Learned estimates of DFT results:

We ran ML-r²SCAN on Ca3As2 (R32, no. 155) and found that its electronic permittivity is 7.3.